Approximate values from a learned model for known or invented materials (not simulated directly).

Calculations on tetragonal Fr4CaV5O15Cl (#75) with ML-r2SCAN shifted to the HSE06 gap yield a refractive index at 589 nm of 1.94. With ML-r2SCAN+U+rVV10, we obtain for orthorhombic Mn(OH)F (#62) a maximum phonon gap width Δω_max of 2481 1/cm.